# Predictions of a model fitted to DFT for possibly hypothetical materials (not simulated directly)

formula, symmetry, system, theory, diffusion energy barrier [eV]
SiSnGe4, "C2/m, monoclinic", "Ge_i migration, path: the easiest", ML-r2SCAN on a learned potential's paths, 0.30
ZnPtO3, "R-3, rhombohedral", "Pt_i migration, ion charge: 2, path: the easiest", ML-r2SCAN on a learned potential's paths, 1.30
ScSb3Te6, "R-3m, rhombohedral", "Sc_i migration, ion charge: 3, path: the easiest", ML-r2SCAN+rVV10 on a learned potential's paths, 1.08
HfMgZn2Sn, "R-3m, rhombohedral", "Zn_i migration, path: the easiest", ML-r2SCAN on a learned potential's paths, 0.35
NiFe3, I4/mmm, "Fe migration by the vacancy mechanism, path: the easiest", ML-r2SCAN on a learned potential's paths, 0.73
SnO2 (tin dioxide), "P21/c, monoclinic", "O diffusion via vacancies, ion charge: -2, path: the easiest", ML-r2SCAN on a learned potential's paths, 1.14
MgCd, Pmma, "Cd migration by the vacancy mechanism, path: the easiest", ML-r2SCAN on a learned potential's paths, 0.59
cubic lanthanum indate, -, "La_i migration, ion charge: 3, path: the easiest", ML-r2SCAN on a learned potential's paths, 0.99
SbB2O2F5, "P1, triclinic", "Sb_i migration, ion charge: 1, path: the easiest", ML-r2SCAN+rVV10 on a learned potential's paths, 0.57
Ba3In2As4, "C2/c, monoclinic", "Ba diffusion via vacancies, ion charge: 2, path: the easiest", ML-r2SCAN+rVV10 on a learned potential's paths, 0.92
NiIr2Se4, Fd-3m, "Se migration by the vacancy mechanism, path: the easiest", ML-r2SCAN on a learned potential's paths, 1.59
SrZrO3, Pm-3m, "O migration by the vacancy mechanism, charge: -2, path: the easiest", ML-r2SCAN on a learned potential's paths, 0.49
HfN (hafnium nitride), "Fm-3m, cubic", "N diffusion via vacancies, path: the easiest", ML-r2SCAN on a learned potential's paths, 3.29
Cu2Nb2O7, "Fdd2, orthorhombic", "Cu diffusion via vacancies, ion charge: 2, path: the easiest", ML-r2SCAN on a learned potential's paths, 1.22
LuScO3 (lutetium scandate), "Pnma, orthorhombic", "Lu diffusion via vacancies, ion charge: 3, path: the easiest", ML-r2SCAN on a learned potential's paths, 3.20
Fe2SnGe, P-3m1, "Sn migration by the interstitial mechanism, path: the easiest", ML-r2SCAN on a learned potential's paths, 0.43
Mg3Be6Zn3Se8S4, "P1, triclinic", "Be diffusion via vacancies, ion charge: 1, path: the easiest", ML-HSE06 on a learned potential's paths, 1.20
CrGeTaN4, "P4122, tetragonal", "Ta diffusion via vacancies, ion charge: 2, path: the easiest", ML-r2SCAN on a learned potential's paths, 3.08
GdAlO3, Pnma, "Gd migration by the vacancy mechanism, charge: 3, path: the easiest", ML-HSE06 on a learned potential's paths, 4.38
Y3TaO7, P-6m2, "Y migration by the vacancy mechanism, charge: 3, path: the easiest", ML-HSE06 on a learned potential's paths, 2.24
BaSrMn2O6, P31m, "Mn migration by the vacancy mechanism, charge: 1, path: the easiest", ML-r2SCAN on a learned potential's paths, 2.55
Mn16S7, "I-43m, cubic", "S_i migration, path: the easiest", ML-r2SCAN on a learned potential's paths, 0.91
AlHfBO5, "P4/nmm, tetragonal", "Hf_i migration, ion charge: 4, path: the easiest", ML-r2SCAN on a learned potential's paths, 1.98
Ba3GeO, "Pnma, orthorhombic", "Ba_i migration, ion charge: 2, path: the easiest", ML-r2SCAN+rVV10 on a learned potential's paths, 0.05